formula  symmetry  functional  phonon free energy at 50 K [meV/atom]
TbFeO3  Pnma  ML-r²SCAN  61.0
P2 Te3  #62  ML-r²SCAN+rVV10  25.8
NaFeIO6  P312  ML-r²SCAN  70.2
Ag2 Be1 Ge1 Se4  #121  ML-r²SCAN  29.9
Ni3 Zr7  #186  ML-r²SCAN  24.9
SrAu2Ge2  I4/mmm  ML-r²SCAN  17.2
Al1 Sn2 Te4 Tl1  #2  ML-r²SCAN+rVV10  16.0
Ag2 Nb4 O11  #9  ML-r²SCAN  61.5
H1 Pr1 Se4 Si1  #82  ML-r²SCAN+rVV10  49.2
Br1 Fe1 O1  #59  ML-r²SCAN+rVV10  47.8
Ag4 Se4 Ti1  #121  ML-r²SCAN+rVV10  22.2
As2 Mg1 O7  #2  ML-r²SCAN+U  80.0